Machine-learning estimates, not calculations

| compound | method | remark | work of separation [J/m²] |
|---|---|---|---|
| TiSi2(111) [Fddd]/AgCl(100) [Fm-3m] interface | ML-predicted r2SCAN+rVV10 | this method failed a lab check: work of separation | 0.9 |